Estimated by a model fitted to DFT

* rutile SnO2, Te at a site normally held by O directly beside a single F interstitial: ML-estimated HSE06 (remark: shallow levels aren't counted) +5/+3 level relative to the VBM 0.71 eV